Machine-learning estimates for possibly hypothetical materials (not simulated directly):

ML-r2SCAN meta-GGA gives the (211) facet of Ca$_2$La$_4$Ge$_2$Pd (space group Pbcm, #57) an O adsorption energy (r2SCAN) of -3.61 eV.
ML-RPBE predicts that the (100) facet of Ce$_2$FeCuO$_2$ (space group Pm, #6) has a DFT-RPBE adsorption energy E$_{ads}$ of N of -0.72 eV.